Values estimated by a neural network for known or invented materials

compound, functional, remark, n-SBH [eV]
AlN(000-1) with a Zr2Cu overlayer, ML-r2SCAN with HSE06 band edges, this method failed a lab check, 1.2
PdSn4 on GaN(000-1), ML-r2SCAN with HSE06 band edges, this method failed a lab check, 1.3
V2B3 on BP(110), ML-r2SCAN with HSE06 band edges, this method failed a lab check, 1.3
"Si(110) with a EuSi2 overlayer, with interfacial O", ML-r2SCAN with HSE06 band edges, this method failed a lab check, 0.6
InP(100) with a VAu2 overlayer, ML-r2SCAN with HSE06 band edges, this method failed a lab check, 0.4
PdIn on diamond(111), ML-r2SCAN with HSE06 band edges, this method failed a lab check, 4.1
Si(111) with an YPd3 overlayer, ML-r2SCAN with HSE06 band edges, this method failed a lab check, 0.6
"Si(110) with an Y2Au overlayer, with interfacial Sb", ML-r2SCAN with HSE06 band edges, this method failed a lab check, 0.3
Ga2AsSb(110) with a PdTe2 overlayer, ML-r2SCAN with HSE06 band edges, this method failed a lab check, 0.2
TaNi3 on Ga2AsSb(001), ML-r2SCAN with HSE06 band edges, this method failed a lab check, 0.2
H-terminated diamond(111) with a Ni3Sn4 overlayer, ML-r2SCAN with HSE06 band edges, this method failed a lab check, 4.9
"MoNi3 on Si(001), with segregated Bi", ML-r2SCAN with HSE06 band edges, this method failed a lab check, 0.5
AuGa on GaP(001), ML-r2SCAN with HSE06 band edges, this method failed a lab check, 1.4
Ge(111) with a Rh3Te2 overlayer, ML-r2SCAN with HSE06 band edges, this method failed a lab check, 0.7
AlGaN2(10-10) with a SrSi overlayer, ML-r2SCAN with HSE06 band edges, this method failed a lab check, 1.6
BeTe(001) with a Ti3SiC2 overlayer, ML-r2SCAN with HSE06 band edges, this method failed a lab check, 1.3
AlN(0001) with a Ta2Se overlayer, ML-r2SCAN with HSE06 band edges, this method failed a lab check, 1.8
CdS(0001) with a Ta5B6 overlayer, ML-r2SCAN with HSE06 band edges, this method failed a lab check, -0.1
Ge(111) with a Pd5In3 overlayer, ML-r2SCAN with HSE06 band edges, this method failed a lab check, 0.7
TaNi2Ga on GaN(10-10), ML-r2SCAN with HSE06 band edges, this method failed a lab check, 0.9
3C-SiC(100) with a VNi2Ga overlayer, ML-r2SCAN with HSE06 band edges, this method failed a lab check, 0.5
SiGe(100) with a NiGa overlayer, ML-r2SCAN with HSE06 band edges, this method failed a lab check, 0.7
"Si(100) with an Au3Cu overlayer, with interfacial Hf", ML-r2SCAN with HSE06 band edges, this method failed a lab check, 0.4
InGaP2(110) with a TaRu overlayer, ML-r2SCAN with HSE06 band edges, this method failed a lab check, 0.8
CdTe(001) with a Co2Si overlayer, ML-r2SCAN with HSE06 band edges, this method failed a lab check, 0.5
AlGaSb2(001) with a ZrNi3 overlayer, ML-r2SCAN with HSE06 band edges, this method failed a lab check, 0.4
LaH2 on β-Ga2O3(100), ML-r2SCAN with HSE06 band edges, this method failed a lab check, 0.0
H-terminated diamond(100) with a SnP3 overlayer, ML-r2SCAN with HSE06 band edges, this method failed a lab check, 4.9
"Si(100) with an AuSb2 overlayer, with interfacial Ir", ML-r2SCAN with HSE06 band edges, this method failed a lab check, 0.6
ZnO(0001) with a Tm overlayer, ML-r2SCAN with HSE06 band edges, this method failed a lab check; 4f levels left out, 0.1
CoAl on c-BN(110), ML-r2SCAN with HSE06 band edges, this method failed a lab check, 2.9
O-terminated diamond(111) with a ZrIr3 overlayer, ML-r2SCAN with HSE06 band edges, this method failed a lab check, 4.0